Surrogate-model predictions

monoclinic HfO2, Y on Hf's site next to interstitial Fe by ML-HSE06 (remark: shallow levels aren't counted) → ε(-2/-3) referenced to the valence band edge 5.68 eV